# A fitted model's guesses for known or invented materials (not calculations)

We ran an ML model of the study of adsorption in HSE06 (starting from r²SCAN's structures) on a SrCo2Rh(001) slab [C2/m] and found that its HSE06-calculated hydrogen adsorption energy ΔE_H is -0.6 eV.
We ran ML-RPBE on a WB6(113) slab [P-1] and found that its DFT (RPBE) adsorption energy for N* is -0.8 eV.
We ran ML-r²SCAN on a Ta6SiAs(100) slab [Pm-3] and found that its ΔE_H* (r2SCAN) is -1.0 eV.
When the (110) surface of Zr2AlB2 [Cmmm] is calculated with ML-RPBE, the DFT (RPBE) adsorption energy for N* is -2.0 eV.